Estimated by a model fitted to DFT

formula  functional  remark  ideal work of separation [J/m²]
lithium phosphide (10-10) with a zinc telluride (111)A overlayer  estimated r2SCAN+rVV10  -  0.9
silver (111) with a Nb3Au (111) overlayer  estimated r2SCAN+rVV10  -  2.6
hafnium tritelluride (001) with a titanium diantimonide (110) overlayer  estimated r2SCAN+rVV10  -  0.8
CsAgO (110) with a Pd7Se2 (001) overlayer  estimated r2SCAN+rVV10  this method failed a lab check: work of separation  0.8
AlInAs2 (100) [zincblende (110)] with a xenon (100) overlayer  estimated r2SCAN+rVV10  -  0.2
strontium fluoride (110) with a Cu3Sn (001) overlayer  estimated r2SCAN+rVV10  this method failed a lab check: work of separation  0.3
R-3m RbLuS2(10-14) on R-3m LaCuO2(01-12)  estimated r2SCAN+rVV10  -  0.8
P63/mmc Pt2B(0001) on P63/mmc Na3As(0001)  estimated r2SCAN+rVV10  this method failed a lab check: work of separation  1.2
Fm-3m K2SiF6(110) on P31c Si3N4(10-10)  estimated r2SCAN+rVV10  -  1.1
tungsten monoboride (112) with a tantalum nitride (10-10) [P-6m2] overlayer  estimated r2SCAN+rVV10  -  2.2
iron diselenide (101) with a magnesium germanium phosphide (001) overlayer  estimated r2SCAN+rVV10  -  1.3
copper cadmium germanium selenide (001) with a Zr5Ge3 (10-10) overlayer  estimated r2SCAN+rVV10  this method failed a lab check: work of separation  2.5
monoclinic gallium oxide (100) with a zirconium disilicide (021) overlayer  estimated r2SCAN+rVV10  this method failed a lab check: work of separation  0.6
CuPd (110) bonded to rutile-type titanium dioxide (101)  estimated r2SCAN+rVV10  this method failed a lab check: a work of adhesion's change between two substrates  1.1
Fd-3m YRh2(111) on P63/mmc MoTe2(0001)  estimated r2SCAN+rVV10  this method failed a lab check: work of separation  1.5
barium tritelluride (101) with a RuAl2 (001) overlayer  estimated r2SCAN+rVV10  -  1.2
bcc tungsten (110) with a TbHg (100) overlayer  estimated r2SCAN+rVV10  -  3.4
hafnium (10-11) with a Nb6C5 (11-1) overlayer  estimated r2SCAN+rVV10  -  4.9
sodium (110) with a Nb3S4 (11-20) overlayer  estimated r2SCAN+rVV10  -  1
P63/mmc AuSn(10-11) on P63/mmc BaAgP(10-10)  estimated r2SCAN+rVV10  this method failed a lab check: work of separation  1.1
Sr4As2O (101) with a V6Si5 (110) overlayer  estimated r2SCAN+rVV10  this method failed a lab check: work of separation  1.7
Co(0001) on CaSnO3(001) (orthorhombic perovskite structure)  estimated r2SCAN+rVV10  this method failed a lab check: a work of adhesion's change between two substrates  2.1
tin dioxide (100) with a hexagonal niobium nitride (10-11) overlayer  estimated r2SCAN+rVV10  this method failed a lab check: work of separation  3.8
silicon (100) with a PtAl (100) overlayer  estimated r2SCAN+rVV10  this method failed a lab check: work of separation  2.2